LaRh2Pb (ML-estimated electrical resistivity: 36.9 μΩ cm)
Product: Ce2OsZn4
ML-estimated electrical resistivity: 215 μΩ·cm